Estimated by a model fitted to DFT

RbDyO2(0001) on a Cs2GeF6(110) substrate / ML-r²SCAN+rVV10 / work of separation (WoS): 0.29 J/m2
Mo2GaC(10-12) on a Ti2O(10-10) substrate / ML-r²SCAN+rVV10 / work of separation (WoS): 5.41 J/m2
La(111) deposited on Ni2B(101) / ML-r²SCAN+rVV10 (remark: this method has passed no lab check, and failed one on pairs that react) / interfacial cleavage energy: 3.65 J/m2
Ag(110) on a FeCo(110) substrate / ML-r²SCAN+rVV10 / work of separation (WoS): 2.81 J/m2
PtCoO2(0001) on a TmOI(001) substrate / ML-r²SCAN+rVV10 (remark: this method failed a lab check: work of separation) / work of separation (WoS): 1.37 J/m2
Ag(111) deposited on MgSiN2(100) / ML-r²SCAN+rVV10 (remark: this method failed its lab check) / interfacial cleavage energy: 1.29 J/m2
PdCu3(100) on a Cu(111) substrate / ML-r²SCAN+rVV10 / work of separation (WoS): 3.44 J/m2
R-3m CuCrO2(1-102) on P4/nmm NdOCl(001) / ML-r²SCAN+rVV10 / work of separation (WoS): 0.52 J/m2
Pt(110) on a PrPt2(110) substrate / ML-r²SCAN+rVV10 / work of separation (WoS): 4.35 J/m2
YSe(100) on a tetragonal BaTiO3(100) substrate / ML-r²SCAN+rVV10 (remark: this method failed a lab check: work of separation) / work of separation (WoS): 2.64 J/m2
V(110) on a RuSb2(101) substrate / ML-r²SCAN+rVV10 (remark: this method failed a lab check: work of separation) / work of separation (WoS): 3.6 J/m2
ScPO4(100) on a CdGeAs2(101) substrate / ML-r²SCAN+rVV10 / work of separation (WoS): 0.53 J/m2
In(101) on a SrMg(100) substrate / ML-r²SCAN+rVV10 / work of separation (WoS): 1.48 J/m2
TiSe(10-10) on a rhombohedral InSe(0001) substrate / ML-r²SCAN+rVV10 (remark: this method failed a lab check: work of separation) / work of separation (WoS): 0.25 J/m2
P63cm GdInO3(10-10) on F-43m NbFeSb(110) / ML-r²SCAN+rVV10 / work of separation (WoS): 2.03 J/m2
Nb2GaC(0001) on a HgPo(110) substrate / ML-r²SCAN+rVV10 / work of separation (WoS): 2.95 J/m2